At the ML-r2SCAN+rVV10 shifted to the HSE06 gap level, CsRb2Na6Zn3Br15 in C2/m shows an Abbe no. of 33.9.